Within ML-r2SCAN, CaNi₆As₄ (calcium nickel arsenide) (P-6m2, #187) is found to have a Poisson's ratio (μ) of 0.340. Within ML-r2SCAN, LaSbO₃ (Pnma, #62) is found to have a Poisson's ratio (μ) of 0.301. Within ML-r2SCAN, Sc3Ni2Zn (P4/mmm) is found to have a Poisson's ratio (μ) of 0.295. ZrPt₂Se₃S₃ (Cmc2₁, #36) was studied in ML-r2SCAN, where its Poisson's ratio (μ) equals 0.280. Within ML-r2SCAN, CaCuAl₄As₂ (calcium copper aluminum arsenide) (R-3m, #166) is found to have a Poisson's ratio (μ) of 0.229. Within ML-r2SCAN, SrNi₂AsP (I4mm, #107) is found to have a Poisson's ratio (μ) of 0.278. the Sr-Pt compound SrPt₃ (R-3m, #166) was studied in ML-r2SCAN, where its Poisson's ratio (μ) equals 0.320. Ni20Sb7 (R-3) was studied in ML-r2SCAN, where its Poisson's ratio (μ) equals 0.359. K₂LiInCl₆ (potassium lithium indium chloride) (R-3m, #166) was studied in ML-r2SCAN+rVV10, where its Poisson's ratio (μ) equals 0.279. Ba₃Ir₂O₇ (barium iridium oxide) (I4/mmm, #139) was studied in ML-r2SCAN, where its Poisson's ratio (μ) equals 0.308. Within ML-r2SCAN, Cu₂NiGeS₄ (C2, #5) is found to have a Poisson's ratio (μ) of 0.313. the Ba-Ca compound Ba₂Ca₇ (P-31m, #162) was studied in ML-r2SCAN, where its Poisson's ratio (μ) equals 0.284. LaLiMgS₃ (lanthanum lithium magnesium sulfide) (P2₁/m, #11) was studied in ML-r2SCAN, where its Poisson's ratio (μ) equals 0.258. SnRu3 (P-6m2) was studied in ML-r2SCAN, where its Poisson's ratio (μ) equals 0.329. Within ML-r2SCAN+rVV10, AgTeS₂ (Pmn2₁, #31) is found to have a Poisson's ratio (μ) of 0.340. As₂TeSeS (P2₁/c, #14) was studied in ML-r2SCAN+rVV10, where its Poisson's ratio (μ) equals 0.248. Within ML-r2SCAN, the Ho-Ti compound Ho₅Ti₂₄ (R-3, #148) is found to have a Poisson's ratio (μ) of 0.296. YAl₂Si₂ (yttrium aluminum silicide) (I4/mmm, #139) was studied in ML-r2SCAN, where its Poisson's ratio (μ) equals 0.338. Within ML-r2SCAN, the Sr-Mg-Rh-Al compound SrMgRh₄Al₂ (P4/mmm, #123) is found to have a Poisson's ratio (μ) of 0.285. SrYZn₂Si₂ (strontium yttrium zinc silicide) (P-3m1, #164) was studied in ML-r2SCAN, where its Poisson's ratio (μ) equals 0.194. Within ML-r2SCAN, Y10Cr2Te2C5Se4 (C2/m) is found to have a Poisson's ratio (μ) of 0.224. Ba2NbWO6 (Fm-3m) was studied in ML-r2SCAN+U, where its Poisson's ratio (μ) equals 0.271. Within ML-r2SCAN, Ca2Co11Ni6 (R-3m) is found to have a Poisson's ratio (μ) of 0.313. CaCe₃H₁₆Pd₂O₁₆ (P2₁/c, #14) was studied in ML-r2SCAN, where its Poisson's ratio (μ) equals 0.307. Hf₂In₃P₂ (hafnium indium phosphide) (C2/m, #12) was studied in ML-r2SCAN, where its Poisson's ratio (μ) equals 0.308. C₁₂H₁₃N₃O₆ (P2₁, #4) was studied in ML-r2SCAN, where its Poisson's ratio (μ) equals 0.308. Sr5Ca5Tm2Ag12 (Cmmm) was studied in ML-r2SCAN, where its Poisson's ratio (μ) equals 0.322. Within ML-r2SCAN, Ca₃Mn₅Fe₃GeN₆ (I-4m2, #119) is found to have a Poisson's ratio (μ) of 0.264. Within ML-r2SCAN+rVV10, KSnBr₃ (potassium tin bromide) (Cmcm, #63) is found to have a Poisson's ratio (μ) of 0.314. Within ML-r2SCAN, FeCrSi₄ (iron chromium silicide) (P4/mmm, #123) is found to have a Poisson's ratio (μ) of 0.230. LaNb14Ga14FeW2 (P4/mmm) was studied in ML-r2SCAN, where its Poisson's ratio (μ) equals 0.274. Within ML-r2SCAN, the Ca-Ni-Pt compound Ca₂NiPt (Amm2, #38) is found to have a Poisson's ratio (μ) of 0.290.